# Machine-learning estimates for possibly hypothetical materials

We ran ML-r2SCAN+rVV10 on monoclinic Y₄Ni₃Bi₄As₄ (#8) and found that its bulk modulus K is 79 GPa.
We ran ML-r2SCAN+rVV10 with HSE06 band edges on monolayer SnS2 on Cu(110) (remark: this method failed a lab check) and found that its Φ_Bn is 0.56 eV.
When O vacancy in Ir2CdO4 (I41/a) is calculated with ML-DD-RSH-CAM (remark: further charges may be stable), the charge-state transition level (0/−) referenced to the VBM is 1.62 eV.
When glassy Ge₃₂Se₄₁S₂₇ (at.%) is calculated with ML-r2SCAN with HSE06's shift (remark: a learned potential made the glass; this method failed a lab check), the predicted Tauc gap energy E_T is 1.78 eV.
We ran ML-r2SCAN with HSE06 band edges on V₃Ge deposited on AlGaN₂(0001̄) (remark: this method failed a lab check) and found that its Φ_Bn is 1.82 eV.
When the (001) surface of orthorhombic Sr₃Mo₂O₉ (#62) (from the bulk band edges) is calculated with ML-DFT-r2SCAN, the IP is 5.40 eV.
We ran ML-DFT-HSE06 on a V_{N} center in monoclinic C₆H₄CsNO₃ (#14) (remark: further charges may be stable) and found that its charge-state transition level (+/0) referenced to the VBM is 1.29 eV.
When the (110) surface of orthorhombic Pd₄Ir₄Bi (#47) is calculated with ML-RPBE, the O adsorption energy (RPBE) is 0.90 eV.
When the (100) surface of tetragonal ZnNi₂F₆ (#136) (from the bulk band edges) is calculated with ML-r2SCAN+U, the IP is 8.94 eV.
When the (210) surface of tetragonal K₃ReW₃Se (#131) is calculated with ML-DFT-r2SCAN, the surface energy σ is 0.33 J/m2.
We ran ML-DFT-r2SCAN on the (331) surface of ZnGa2 (Fm-3m) and found that its workfunction is 4.24 eV.
When BaSb2Te4 (Pnma) is calculated with ML-r2SCAN+rVV10, the m_h* is 0.67 m_e.